Machine-learning estimates, not calculations

Task: estimate the ML-estimated HSE06 result for the complex formed by Lu substituting for Zn and Li substituting for Zn (LuZn–LiZn) in zinc oxide (ZnO).
Answer: pairing energy (positive = bound) for Li_Zn⁻¹ + Lu_Zn⁺¹ → (Li_Zn-Lu_Zn)⁰ 0.6 eV

Task: estimate the ML-predicted HSE06 result for the complex formed by Sc substituting for Ga and O substituting for As (ScGa–OAs) in gallium arsenide (GaAs).
Answer: pairing energy (positive = bound) for O_As⁻¹ + Sc_Ga⁰ → (O_As-Sc_Ga)⁻¹ 0.92 eV

Q: What does surrogate HSE06 give for N on O's site next to N on O's site in monoclinic HfO2 in P21/c?
A: The pairing energy (positive = bound) for Fermi level at the host's own trapped hole's level is -2.02 eV.

Q: What does estimated HSE06 give for the complex formed by a Cl interstitial defect and B substituting for Al (Cl_i–B_Al) in aluminum nitride (AlN)?
A: The pairing energy (positive = bound) for E_F at the VBM is 0.79 eV.

Q: What does ML-predicted HSE06 give for Be on Ga's site next to Se on N's site in wurtzite GaN in P63mc?
A: The pairing energy (positive = bound) for Be_Ga⁻¹ + Se_N⁺¹ → (Be_Ga-Se_N)⁰ is 1.24 eV.

Q: What does ML-predicted HSE06 give for N on C's site next to interstitial Ni in C in Fd-3m?
A: The pairing energy (positive = bound) for N_C⁺¹ + Ni_i⁰ → (N_C-Ni_i)⁺¹ is 0.85 eV.

Task: estimate the ML-HSE06 result for the complex formed by a K interstitial defect and Mg substituting for Si (K_i–Mg_Si) in 4H-silicon carbide in P6_3mc.
Answer: pairing energy (positive = bound) for E_F at the VBM 0.32 eV

Q: What does estimated HSE06 give for the complex formed by a Cl interstitial defect and a substitutional In impurity (Cl_i–In_Ge) in germanium (Ge)?
A: The pairing energy (positive = bound) for E_F at the CBM is 0.47 eV.

Task: estimate the estimated HSE06 result for the complex formed by a F interstitial defect and C substituting for Y (F_i–C_Y) in C-type yttria.
Answer: pairing energy (positive = bound) for C_Y⁺¹ + F_i⁰ → (C_Y-F_i)⁺¹ 1.01 eV

Q: What does ML-predicted HSE06 give for the complex formed by W substituting for Zr and Re substituting for Hf (WZr–ReHf) in monoclinic HZO (HfZrO4) in Pc (ordered alloy structure)?
A: The pairing energy (positive = bound) for neutral pair from neutral constituents is 0.3 eV.

Task: estimate the estimated HSE06 result for the complex formed by a Li interstitial defect and Be substituting for Al (Li_i–Be_Al) in rhombohedral LAO.
Answer: pairing energy (positive = bound) for Be_Al⁺¹ + Li_i⁺¹ → (Be_Al-Li_i)⁺² 0.39 eV

Task: estimate the ML-predicted HSE06 result for the complex formed by a Cl interstitial defect and As substituting for N (Cl_i–As_N) in hexagonal boron nitride.
Answer: pairing energy (positive = bound) for neutral pair from neutral constituents 0.93 eV

Task: estimate the ML-estimated HSE06 result for Cu on Ge's site next to interstitial Li in zinc-blende SiGe in F-43m (an ordered alloy).
Answer: pairing energy (positive = bound) for Cu_Ge⁻² + Li_i⁺¹ → (Cu_Ge-Li_i)⁻¹ 1.01 eV

Q: What does ML-predicted HSE06 give for the complex formed by Li substituting for In and Al substituting for In (LiIn–AlIn) in bixbyite indium(III) oxide in Ia-3?
A: The pairing energy (positive = bound) for E_F at the CBM is 0.03 eV.

Q: What does ML-estimated HSE06 give for the complex formed by a Mn interstitial defect and K substituting for Sn (Mn_i–K_Sn) in alpha-tin monoxide?
A: The pairing energy (positive = bound) for neutral pair from neutral constituents is 1.1 eV.

Q: What does surrogate HSE06 give for the complex formed by a Be interstitial defect and Ca substituting for Zn (Be_i–Ca_Zn) in monoclinic IGZO (InGaZnO4) in P2/m (ordered alloy structure)?
A: The pairing energy (positive = bound) for Ca_Zn⁰ + Be_i⁺² → (Ca_Zn-Be_i)⁺² is 0.13 eV.

Task: estimate the ML-predicted HSE06 result for the complex formed by a Be interstitial defect and Re substituting for Mo (Be_i–Re_Mo) in 2H-molybdenum disulphide in P6_3/mmc.
Answer: pairing energy (positive = bound) for Re_Mo⁺¹ + Be_i⁺² → (Re_Mo-Be_i)⁺³ -0.98 eV

Q: What does ML-HSE06 give for the complex formed by a Cu interstitial defect and Fe substituting for Al (Cu_i–Fe_Al) in α-aluminum oxide?
A: The pairing energy (positive = bound) for E_F at the VBM is -1.5 eV.

Task: estimate the ML-HSE06 result for Hf on Sc's site next to interstitial Cr in cubic Sc2O3 in Ia-3.
Answer: pairing energy (positive = bound) for E_F at midgap -0.26 eV

Task: estimate the estimated HSE06 result for the complex formed by a H interstitial defect and Se substituting for P (H_i–Se_P) in gallium phosphide (GaP).
Answer: pairing energy (positive = bound) for E_F at midgap 0.46 eV

Task: estimate the ML-predicted HSE06 result for the complex formed by P substituting for O and Be substituting for Ga (PO–BeGa) in β-gallium(III) oxide.
Answer: pairing energy (positive = bound) for Be_Ga⁻¹ + P_O⁺¹ → (Be_Ga-P_O)⁰ 0.77 eV

Task: estimate the surrogate HSE06 result for the complex formed by a F interstitial defect and a substitutional Ag impurity (F_i–Ag_Si) in silicon (Si).
Answer: pairing energy (positive = bound) for E_F at the CBM 0.71 eV

Q: What does ML-predicted HSE06 give for Ga on In's site next to Sn on In's site in zinc-blende InP in F-43m?
A: The pairing energy (positive = bound) for Ga_In⁰ + Sn_In⁺¹ → (Ga_In-Sn_In)⁺¹ is 0 eV.

Task: estimate the ML-HSE06 result for C on Si's site next to a vacancy of Zr in ZrSiO4 in I41/amd.
Answer: pairing energy (positive = bound) for C_Si⁰ + V_Zr⁻¹ → (C_Si-V_Zr)⁻¹ 1.23 eV